# Machine-learning estimates for real and hypothetical materials

When Rb₄Ca₃Cl₁₀ (space group I4/mmm, no. 139) is calculated with ML-r2SCAN+rVV10, the hole effective mass m_p* is 5.9 m_e.
We ran ML-r2SCAN+rVV10 on C₆H₁₆Na₂Cl₄N₂ (space group P3̄m1, no. 164) and found that its hole effective mass m_p* is 6.0 m_e.
When layered perovskite praseodymium titanate is calculated with ML-r2SCAN meta-GGA, the hole effective mass m_p* is 4.8 m_e.
When Ni₃NbO₈ (space group Cc, no. 9) is calculated with ML-r2SCAN+U, the hole effective mass m_p* is 5.9 m_e.
When RbPbHgBr₅ (space group C2/c, no. 15) is calculated with ML-r2SCAN+rVV10, the hole effective mass m_p* is 1.04 m_e.
We ran ML-r2SCAN meta-GGA on tetragonal boropollucite CsSi₂BO₆ and found that its hole effective mass m_p* is 5.3 m_e.
When C₄H₈Cl₂O (space group C2/c, no. 15) is calculated with ML-r2SCAN meta-GGA, the hole effective mass m_p* is 8.5 m_e.
We ran ML-r2SCAN meta-GGA on Sn₂SiO₆ (space group P2₁2₁2, no. 18) and found that its hole effective mass m_p* is 5.4 m_e.
When Rb₃Sc₃ZrSe₈ (space group P2₁/c, no. 14) is calculated with ML-r2SCAN+rVV10, the hole effective mass m_p* is 0.60 m_e.
We ran ML-r2SCAN+rVV10 on Rb₂Na₄MgMnBr₁₀ (space group C2, no. 5) and found that its hole effective mass m_p* is 8.0 m_e.
We ran ML-r2SCAN+rVV10 on Ti₇H₁₁NO₇ (space group P2₁, no. 4) and found that its hole effective mass m_p* is 4.1 m_e.
We ran ML-r2SCAN meta-GGA on (H₃O)HSO₄ (sulfuric acid monohydrate) (space group P2₁2₁2₁, no. 19) and found that its hole effective mass m_p* is 16.6 m_e.
We ran ML-HSE06 with spin-orbit coupling where it matters, averaged at 300 K, over all directions on MgGa₂SnN₄ (space group Pc, no. 7) and found that its average hole effective mass (HSE06) is 1.38 m_e.
We ran ML-r2SCAN, averaged at 300 K, over all directions on C₇H₆Cl₂OS (space group P2₁2₁2₁, no. 19) and found that its direction-averaged hole mass is 8.9 m_e.
When K₂BaO₂ (space group P2₁/c, no. 14) is calculated with ML-r2SCAN meta-GGA, the hole effective mass m_p* is 8.0 m_e.
When C₁₁H₁₃NO (space group P2₁, no. 4) is calculated with ML-r2SCAN+rVV10, the hole effective mass m_p* is 8.0 m_e.
We ran ML-r2SCAN meta-GGA on CaPm31N31S (space group P-1) and found that its hole effective mass m_p* is 0.63 m_e.
When Ba₃SrZr₄O₁₂ (space group P4₂/nmc, no. 137) is calculated with ML-r2SCAN meta-GGA, the hole effective mass m_p* is 2.80 m_e.
When CoRh2GeO6 (space group R3) is calculated with ML-r2SCAN+U, the hole effective mass m_p* is 5.2 m_e.
When Na₆Ca₃PuSn₂S₁₂ (space group P2/m, no. 10) is calculated with ML-r2SCAN meta-GGA, the hole effective mass m_p* is 2.13 m_e.
When YCuZrS₄ (space group Imma, no. 74) is calculated with ML-r2SCAN meta-GGA, the hole effective mass m_p* is 0.72 m_e.
When Al2V2Pb3O12 (space group P3m1) is calculated with ML-r2SCAN+U, the hole effective mass m_p* is 2.46 m_e.
When BaHfN₂ (space group P4/nmm, no. 129) is calculated with ML-HSE06 with spin-orbit coupling where it matters, averaged at 300 K, over all directions, the average hole effective mass (HSE06) is 0.77 m_e.
We ran ML-HSE06 with spin-orbit coupling where it matters, averaged at 300 K, over all directions on InSiS3 (space group P-31m) and found that its average hole effective mass (HSE06) is 1.18 m_e.
We ran ML-r2SCAN+rVV10 on PH4TcO4 (space group I41/a) and found that its hole effective mass m_p* is 11.6 m_e.
We ran ML-r2SCAN meta-GGA on BaCu(PO4)F (space group Cc) and found that its hole effective mass m_p* is 7.4 m_e.
We ran ML-r2SCAN+rVV10 on CsBiSe₂ (space group R3̄m, no. 166) and found that its hole effective mass m_p* is 1.29 m_e.
We ran ML-r2SCAN meta-GGA on Ta₃InCu₃Ge₂O₁₆ (space group Pmm2, no. 25) and found that its hole effective mass m_p* is 4.3 m_e.
When MnCr2Ga2SbS8 (space group C2/m) is calculated with ML-r2SCAN meta-GGA, the hole effective mass m_p* is 1.81 m_e.
We ran ML-r2SCAN meta-GGA on InGeNbO₆ (space group P4₂nm, no. 102) and found that its hole effective mass m_p* is 1.82 m_e.
When AcSiMoO6 (space group P312) is calculated with ML-r2SCAN+U, the hole effective mass m_p* is 4.4 m_e.
We ran ML-r2SCAN+rVV10 on Mn₆H₁₈AsCl₂NSi₂ (space group P1̄, no. 2) and found that its hole effective mass m_p* is 15.0 m_e.